Estimates, from a fitted model

For each compound: ML-estimated Young's modulus [GPa]; ML-estimated formation enthalpy [eV/atom]; ML-estimated isotropic shear modulus [GPa]; ML-estimated volume per atom [Å³]
TaNbS2: 216, -1.13, 83, 16.11
Zn2CuO4: 121, -1.23, 44.5, 10.94
Pt6MoTa: 290, -0.44, 108, 15.14
orthorhombic TeGe4N4 [P212121, orthorhombic]: 129, -0.10, 53, 15.74
Zr0.95In0.05: 96, -0.12, 35.9, 23.2
Hf2Sr3S7: 89, -2.10, 36.7, 24.5
Fe3.1Ge0.9N0.86: 201, -0.13, 75, 10.93
Hf3Zr3SnC5: 310, -1.02, 129, 14.38
monoclinic Gd5SiGe3 [P21/c, monoclinic]: 106, -0.90, 43.2, 24.5
Re0.84W0.16: 434, 0.00, 165, 14.83
cubic Ti0.95Sc0.05C0.33N0.58 [Fm-3m, cubic]: 454, -1.56, 190, 10.11
FeTiGe: 201, -0.55, 76, 14.12
Mg3Sb0.375In1.125Bi0.49Te0.01: 58, -0.26, 23.2, 25.3
Co4SrO7: 136, -1.58, 50, 11.07
Ga29Li2: 77, -0.10, 30.5, 19.13
Ni5Mn: 214, -0.12, 83, 11.41
Fe0.72Ni0.28: 153, -0.01, 58, 12.04
Tl2SeO6: 83, -0.82, 31.8, 13.51
Fe2TiZnSb2: 130, -0.31, 50.1, 17.51
Nb0.33Ru0.225Ni0.225Al0.22: 221, -0.43, 80, 14.58
Fe3.7Ge0.3N0.95: 178, -0.09, 64, 10.83
Cr2NbTaSe8: 69, -0.82, 28.4, 20.7
Sn3RuCa5: 68, -0.61, 27.5, 27.7
PdRuDy4: 64, -0.51, 22.8, 24.4
cubic Fe0.78Zr0.22 [Fm-3m, cubic]: 186, -0.19, 72, 13.89
Ce2N6O19: 27.4, -0.97, 10.5, 13.77
Eu8C4Br9N7: 38.0, -1.58, 14.6, 23.5
Ni12Ti: 228, -0.15, 84, 11.16
SnTi2B: 188, -0.66, 76, 15.38
Al1.8Pt2.2: 205, -0.98, 74, 14.83
SmTa4C5: 426, -0.72, 181, 12.07
In4PI9O31: 45.8, -0.78, 18.0, 15.19